Task: estimate the ML-r2SCAN meta-GGA result for LaCu3Al2 in Cmcm.
Answer: colour CIELAB (L*) 79.7